Calculated results with some random noise added

approximate HSE06 predicts that Sc on Hf's site next to Sr on Hf's site in monoclinic HfO2 (P21/c) has a binding energy of the complex (Sc_Hf⁻ + Sr_Hf²⁻ → (Sc_Hf–Sr_Hf)³⁻, isolated defects minus complex) of -0.28 eV.